Machine-learning estimates, not calculations

At the surrogate r2SCAN+rVV10 level, orthorhombic K$_{2}$S$_{3}$ (110) covered by hexagonal Hf (10$\bar{1}$1) (remark: this method failed a lab check: work of separation) shows a work of separation W$_{sep}$ of 2.77 J m⁻².

According to surrogate r2SCAN+rVV10, cubic FeNi$_{3}$ (110) covered by cubic NiAl (110) has a work of separation W$_{sep}$ of 3.61 J m⁻².

At the surrogate r2SCAN+rVV10 level, tetragonal BaAu$_{2}$O$_{4}$ (110) covered by tetragonal Sn (110) (remark: this method failed a lab check: work of separation) shows a work of separation W$_{sep}$ of 2.09 J m⁻².

According to surrogate r2SCAN+rVV10, Fm-3m PtSn2(111) on P63/mcm Zr5Si3(0001) has a work of separation W$_{sep}$ of 2.95 J m⁻².

At the surrogate r2SCAN+rVV10 level, TiO$_{2}$ (110) (P4$_{2}$/mnm) covered by orthorhombic HfSi (001) (remark: this method failed a lab check: work of separation) shows a work of separation W$_{sep}$ of 1.5 J m⁻².

At the surrogate r2SCAN+rVV10 level, α-Ti$_{3}$AlC$_{2}$ (0001) covered by trigonal Ta$_{2}$C (0001) shows a work of separation W$_{sep}$ of 5.46 J m⁻².

According to surrogate r2SCAN+rVV10, tetragonal YSi$_{2}$ (001) covered by cubic Fe$_{3}$O$_{4}$ (100) has a work of separation W$_{sep}$ of 1.48 J m⁻².

According to surrogate r2SCAN+rVV10, I41md NbAs(103) on I-42d CuInS2(101) (remark: this method failed a lab check: work of separation) has a work of separation W$_{sep}$ of 0.84 J m⁻².

At the surrogate r2SCAN+rVV10 level, anti-Ruddlesden-Popper Na$_{4}$OI$_{2}$ (001) covered by orthorhombic Gd$_{3}$NbO$_{7}$ (010) shows a work of separation W$_{sep}$ of 0.31 J m⁻².

According to surrogate r2SCAN+rVV10, cubic ScN (100) covered by tetragonal BaHI (001) has a work of separation W$_{sep}$ of 0.32 J m⁻².

According to surrogate r2SCAN+rVV10, tetragonal CuAl$_{2}$ (110) covered by CsCl-type YbPd (110) has a work of separation W$_{sep}$ of 2.46 J m⁻².

According to surrogate r2SCAN+rVV10, the interface between Pb (001) and Si-terminated Ti$_{3}$SiC$_{2}$ (0001) (remark: this method has passed no lab check, and failed one on pairs that react) has a work of separation W$_{sep}$ of 1.1 J m⁻².

According to surrogate r2SCAN+rVV10, tetragonal TiGa$_{3}$ (101) covered by cubic LuPd (111) has a work of separation W$_{sep}$ of 2.82 J m⁻².

At the surrogate r2SCAN+rVV10 level, tetragonal ZrSiS (001) covered by cubic Nb$_{3}$Al$_{2}$C (100) shows a work of separation W$_{sep}$ of 1.81 J m⁻².

At the surrogate r2SCAN+rVV10 level, the interface between Pd (111) and LaScO$_{3}$ (010) (remark: this method failed a lab check: a work of adhesion's change between two substrates) shows a work of separation W$_{sep}$ of 1.44 J m⁻².

According to surrogate r2SCAN+rVV10, cubic CuBr (110) covered by hexagonal Nb$_{3}$Se$_{4}$ (10$\bar{1}$0) (remark: this method failed a lab check: work of separation) has a work of separation W$_{sep}$ of 0.78 J m⁻².